Estimated by a model fitted to DFT

According to ML-HSE06 hybrid DFT, Sn on C's site next to a vacancy of Si in 4H-SiC (P63mc) has a complex binding energy for neutral pair from neutral constituents (positive if bound) of 4.47 eV. According to ML-r2SCAN meta-GGA, arsenic-vacancy-assisted migration of arsenic-site carbon in AlAs (q=0) has a migration barrier of 2.61 eV. At the ML-predicted HSE06 hybrid DFT level, the Co_i-Fe_In complex in bixbyite In2O3 shows a complex binding energy for Fe_In^0 + Co_i^2+ -> (Fe_In–Co_i)^2+ (positive if bound) of 0.49 eV. According to ML-predicted r2SCAN meta-GGA, Ti migration by the interstitial mechanism in GaN (P63mc) (wurtzite, charge +1) has a migration barrier of 1.78 eV. According to ML-estimated HSE06 hybrid DFT, the F_i-Fe_Zr complex in monoclinic ZrO2 has a complex binding energy for Fe_Zr^0 + F_i^0 -> (Fe_Zr–F_i)^0 (positive if bound) of 0.58 eV. According to ML-estimated r2SCAN meta-GGA, interstitial beryllium diffusion in ZnTe (q=+2) has a migration barrier of 0.52 eV. According to surrogate HSE06 hybrid DFT, the Ta_Zr-Al_Hf complex in ordered Hf0.5Zr0.5O2 (Pc) (ordered mixed crystal) (remark: shallow levels aren't counted) has a (4−/2−) charge transition level above the VBM of 5.33 eV. At the surrogate HSE06 hybrid DFT level, Mo on Ga's site next to Y on Ga's site in zinc-blende GaAs (F-43m) shows a complex binding energy for Mo_Ga^2+ + Y_Ga^0 -> (Mo_Ga–Y_Ga)^2+ (positive if bound) of 0.05 eV. According to ML-estimated HSE06 hybrid DFT, Au on Si's site next to Cl on Si's site in diamond cubic Si (Fd-3m) has a complex binding energy for Au_Si^- + Cl_Si^0 -> (Au_Si–Cl_Si)^- (positive if bound) of 2.29 eV. At the estimated HSE06 hybrid DFT level, a defect pair of an interstitial vanadium atom and an interstitial hydrogen atom in polar orthorhombic HfO2 (Pca2_1) shows a complex binding energy for H_i^+ + vanadium_i^+ -> (H_i–vanadium_i)^2+ (positive if bound) of -0.01 eV. At the ML-predicted HSE06 hybrid DFT level, the C_i-Zr_Al complex in AlN (remark: shallow levels aren't counted) shows a (0/+) charge transition level above the VBM of 2.8 eV. According to estimated HSE06 hybrid DFT, the Sn_Zn-P_Zn complex in ZnSe (remark: shallow levels aren't counted) has a (−/+) charge transition level above the VBM of 1.93 eV.